Rough figures, taken from calculations and perturbed at random

Compound  Symmetry  Case  Method  Remark  Result
TaN  P-6m2  vacancy-mediated Ag diffusion on the Ta sublattice, WC-type  approximate DFT-r2SCAN  -  E_mig within the (0 0 1) plane 3.26 eV
InP  F-43m  Li interstitial migration, zinc-blende, singly positive  approximate DFT-r2SCAN  -  E_m (3D) 0.72 eV
Au  Fm-3m  vacancy-mediated Ni diffusion on the Au sublattice, fcc  approximate DFT-r2SCAN  2 of the search's elastic bands or relaxations gave no result, which could hide a lower path  E_m (3D) 0.21 eV
GeO2  P42/mnm  Ta interstitial migration, rutile, net charge +5  approximate DFT-HSE06  r2SCAN's barrier changed by -0.85 eV from the smaller supercell to the larger, so it may not be converged in the cell's size; In r2SCAN a form with the displaced host atom further from the guest, or the host further rearranged, lies up to 0.8 eV below the lowest compact form  E_m (3D) 2.14 eV
SiC  P63mc  vanadium interstitial migration, 4H, net charge 0, unpaired electrons: 1  approximate DFT-r2SCAN  The lowest form's or the saddle's largest moves, in the smaller cell and then in HSE06, add up to over 0.8 Å, so HSE06's value is less sure  E_mig within the (0 0 1) plane 3.22 eV
Y3Al5O12  Ia-3d  P interstitial migration, garnet, net charge +5  approximate DFT-r2SCAN  -  E_m (3D) 3.8 eV
GaSb  F-43m  Mn migration by the interstitial mechanism, zinc-blende, charge +2, unpaired electrons: 5  approximate DFT-r2SCAN  -  E_m (3D) 0.73 eV
TiO2  P42/mnm  Fe interstitial migration, rutile, triply positive, unpaired electrons: 3  approximate DFT-HSE06  The test that the top is a first-order saddle didn't settle; If the spin changes on the way, to 5 unpaired electrons, the barrier in r2SCAN could be as low as 0.20 eV; In HSE06 the form with 5 unpaired electrons is 0.30 eV lower, and its own barrier is 0.24 eV  migration barrier height along [0 0 1] 0.53 eV
WSe2  P63/mmc  C migration by the interstitial mechanism, bulk 2H, charge 0  approximate DFT-r2SCAN  -  E_mig within the (0 0 1) plane 1.97 eV
BAs  F-43m  Br migration by the interstitial mechanism, zinc-blende, charge +1  approximate DFT-HSE06  -  E_m (3D) 0.91 eV
BN  P63/mmc  Na migration by the interstitial mechanism, hexagonal, charge +1  approximate DFT-r2SCAN  -  E_mig within the (0 0 1) plane 0.08 eV
SnO2  P42/mnm  W interstitial migration, rutile, net charge +6  approximate DFT-r2SCAN  r2SCAN's barrier changed by -0.32 eV from the smaller supercell to the larger, so it may not be converged in the cell's size; In r2SCAN another form that isn't compact lies up to 0.2 eV below the one that the barrier counts from; The lowest form's or the saddle's largest moves, in the smaller cell and then in HSE06, add up to over 0.8 Å, so HSE06's value is less sure  E_mig within the (0 0 1) plane 1.23 eV
BeO  P63mc  Pd migration by the interstitial mechanism, wurtzite, charge 0  approximate DFT-r2SCAN  -  E_mig within the (0 0 1) plane 0.85 eV